Machine-learning estimates for materials that may not exist (not calculations).

We ran ML-r²SCAN on Cs3Rb3Te5Se5 [Pm] and found that its predicted band gap is 1.05 eV.
When a Mo-on-Nb antisite defect in sodium niobium molybdenum sulfide (NaNbMo₂S₆) [P3̄, no. 147] is calculated with ML-r2SCAN+rVV10 with HSE06 band edges (remark: further charges may be stable), the transition level above valence band (0/-1) is 1.18 eV.